Wherever a method is named below, the value is a machine-learned estimate of what it would give, not a calculation or measurement. Some random noise has been added.

What does ML-estimated r2SCAN+rVV10 give for the work of separation of an interface holding 1/2 ML of Mn between Pb(001) and FeSi-type RhSi(110) (remark: this method has passed no lab check, and failed one on pairs that react)? 1.81 J/m².
As for VSi-ended V3Si(001) (A15 structure) coated with Cr(110), with a sheet density of 6.1e14 H atoms per cm² at the boundary (remark: this method has passed no lab check, and failed one on pairs that react), the work of separation (relaxed separated slabs minus the joined interface, per unit area, with the impurity on its preferred side) with ML-estimated r2SCAN+rVV10 comes out at 3.88 J/m².
What does ML-estimated r2SCAN give for the best-site segregation energy (interface minus semiconductor interior) of an extra Nb atom between lattice sites at the boundary between Si(001) and a film of Ta2B (remark: an idealized interface)? about -2.38 eV.
In the ML-estimated HSE06 description of substitutional Bi on the W site adjacent to N occupying one Se site in monolayer WSe2, the pair dissociation energy (energy needed to split the neutral pair into isolated neutral defects) is 1.0 eV.
The dopant segregation energy (best interface site relative to the semiconductor interior, negative if the interface is preferred) that ML-estimated r2SCAN assigns to the P_Si substitutional defect at the interface between MgY (relaxed from COD 1539461) and SiGe(001) (remark: an idealized interface) is about -2.1 eV.
